# Surrogate-model predictions for real and hypothetical materials

| Crystal | Symmetry | Theory | Result |
|---|---|---|---|
| CaYNiF7 | P21/m | ML-HSE06 | electronic dielectric constant 2.27 |
| La$_2$Sm$_4$Mo$_3$O$_{18}$ (lanthanum samarium molybdenum oxide) | I4$_1$/acd | ML-r2SCAN | ε$_{elec}$ from r2SCAN 4.18 |
| C$_{15}$H$_{17}$NO$_2$S | P$\bar{1}$ | ML-r2SCAN | ε$_{elec}$ from r2SCAN 2.83 |
| ordered CsFeSe$_{1.75}$S$_{0.25}$ | P$\bar{3}$m1 | ML-r2SCAN | ε$_{elec}$ from r2SCAN 5.72 |
| BeHgSi$_2$P$_4$ | I$\bar{4}$ | ML-r2SCAN | ε$_{elec}$ from r2SCAN 10.3 |
| K$_2$LiVSe$_4$ (potassium lithium vanadium selenide) | Fddd | ML-r2SCAN | ε$_{elec}$ from r2SCAN 4.63 |
| ordered Mg$_{14}$Hg$_{0.5}$Zn$_{0.5}$CaO$_{16}$ | I4/mmm | ML-r2SCAN | ε$_{elec}$ from r2SCAN 3.24 |
| Rb$_2$HfAs$_2$ (rubidium hafnium arsenide) | Ibam | ML-r2SCAN | electronic dielectric constant 5.78 |
| Ba3CoPu2O9 | P-3m1 | ML-HSE06 | electronic dielectric constant 4.83 |
| CsRb$_2$PaS$_4$ (cesium rubidium protactinium sulfide) | C2/m | ML-r2SCAN and r2SCAN+rVV10 | electronic dielectric constant 4.27 |
| Tl$_9$V$_3$Te$_2$Se$_{12}$ | I4/mcm | ML-r2SCAN and r2SCAN+rVV10 | electronic dielectric constant 10.4 |
| PtSiO$_4$ | P$\bar{3}$ | ML-HSE06, on the structure from r2SCAN | high-frequency dielectric constant (HSE06) 4.39 |
| BaC2N4H2 | C2/c | ML-r2SCANh | electronic dielectric constant 2.93 |
| SrY$_2$Se$_4$ (strontium yttrium selenide) | Pnma | ML-r2SCAN | electronic dielectric constant 6.16 |
| Th7Be5NiAg14Te27 | Fdd2 | ML-r2SCAN | ε$_{elec}$ from r2SCAN 10.6 |
| Rb2ZnF5 | P4/mmm | ML-HSE06 | electronic dielectric constant 2.23 |
| HfSn$_2$O$_6$ (hafnium tin oxide) | C2/m | ML-r2SCAN | ε$_{elec}$ from r2SCAN 4.07 |
| CaSbHgS$_4$ | C2/m | ML-HSE06 | electronic dielectric constant 7.11 |
| olivine Fe$_2$GeS$_4$ | - | ML-r2SCANh | electronic dielectric constant 7.07 |
| monoclinic double perovskite Sr$_2$YNbO$_6$ | - | ML-HSE06 | electronic dielectric constant 3.99 |
| Cu2HgHfTe4 | I-4 | ML-r2SCAN | ε$_{elec}$ from r2SCAN 11.2 |
| Sr$_5$Mo$_4$Re$_2$O$_{24}$ (strontium molybdenum rhenium oxide) | P$\bar{1}$ | ML-r2SCAN | electronic dielectric constant 3.28 |
| Y$_3$ScTe$_6$ (yttrium scandium telluride) | C2/m | ML-r2SCAN | electronic dielectric constant 8.6 |
| GdTiTaO$_6$ (gadolinium titanium tantalum oxide) | P312 | ML-r2SCAN+U and HSE06 | electronic dielectric constant 4.39 |
| Ba3SnGe2O8 | P-3m1 | ML-r2SCAN | ε$_{elec}$ from r2SCAN 3.93 |
| K$_2$TbSmO$_4$ (potassium terbium samarium oxide) | R$\bar{3}$m | ML-r2SCANh | electronic dielectric constant 3.34 |
| TlAsF$_6$ | Cccm | ML-HSE06 | electronic dielectric constant 2.28 |
| BaFePoO6 | C2 | ML-HSE06 | electronic dielectric constant 4.61 |
| CaZnMnCl$_6$ (calcium zinc manganese chloride) | P312 | ML-r2SCAN+U and HSE06 | electronic dielectric constant 3.07 |
| spinel Co$_2$SiO$_4$ | - | ML-r2SCAN+U and HSE06 | electronic dielectric constant 3.79 |
| Ca$_7$Sn$_2$Ge$_3$Se$_{15}$ | P2$_1$ | ML-HSE06 | electronic dielectric constant 6.88 |
| SrMn(GeO3)2 | R-3 | ML-HSE06, on the structure from r2SCAN+U | electronic dielectric constant 3.33 |